Estimates, from a fitted model

For each compound: ML-estimated band gap energy [electron volts]; ML-estimated static permittivity; ML-estimated bulk modulus [gigapascals]; ML-estimated thermal conductivity λ [W m⁻¹ K⁻¹]; ML-estimated highest optical phonon frequency [cm-1]
CrAsSe₃, 0.78, 17, 36.4, 1.97, 311
Cd₀.₇₆Zn₀.₂₄Se (F4̄3m, No. 216), 1.83, 10, 55, 3.63, 206
MgAl₀.₉₉Sc₀.₀₁PO₅, 8.18, 5.6, 105, 4.49, 1193
VBi₃O₇ (P1̄, No. 2), 2.30, 36, 62, 1.14, 872
Al₁.₇₇Fe₀.₂₃O₃, 4.03, 11, 226, 9.9, 849
ZnW₀.₇₅S₀.₂₅O₄, 4.00, 11, 88, 2.04, 1102
Sr(AsF₆)F, 6.98, 6.4, 38.7, 1.45, 721
Li₂GeBr₆, 2.78, 7.4, 16.1, 0.83, 319
LiSiGaTe4, 1.53, 11, 25.0, 1.79, 400
Al₂As₄Ba₃, 1.38, 17, 41.1, 1.23, 348
Eu3NbS7, 1.39, 18, 69, 1.22, 383
C₁₀F₄Cl₅NO₂S, 2.81, 4.0, 9.0, 1.38, 2026
InTe₄Bi₂Br, 0.62, 71, 31.6, 0.51, 146
SrAgF3, 4.71, 10, 63, 1.19, 388
KHgSeBr, 2.61, 12, 17.0, 0.497, 238
Ba₂FeCoO₅, 1.47, 16, 98, 2.39, 718
Cs₂PbI₄Cl₂, 1.72, 11, 11.0, 0.293, 208
Gd1.75Pr0.25GeBr2 (P-3m1), 0.42, 17, 31.6, 1.19, 227
B₀.₂Bi₁.₈Mo₂O₉, 2.88, 27, 55, 1.45, 1081
Na5Gd(WO4)4, 4.09, 9, 62, 1.75, 943
Ge₀.₃₅Pb₀.₆₅Se, 0.44, 100, 45.8, 0.65, 131
Ag₀.₀₂Hg₀.₉₈F (I4/mmm, No. 139), 2.57, 16, 42.8, 1.25, 355
Ga(InO₂)₃, 3.24, 11, 188, 9.3, 672
Sr0.8La0.2Ti0.88Fe0.12O3, 2.56, 90, 163, 1.95, 787
AlCuSbSe, 1.23, 12, 63, 4.13, 357
CaGaSiO₄F, 6.59, 11, 124, 4.11, 973
Zr0.1Ti0.9S3, 1.07, 13, 47.4, 3.14, 558
GaSb0.94As0.06, 0.66, 16, 57, 15.1, 238
TiAgIrSe3, 0.28, 30, 64, 0.85, 287
LaHoSc₂O₆, 5.73, 26, 171, 2.62, 687
Cu₃.₈Ag₀.₂ZnCdSn₂S₈, 1.40, 11, 68, 2.36, 360
ZnSe₀.₂₈S₀.₇₂, 3.21, 9, 74, 8.1, 319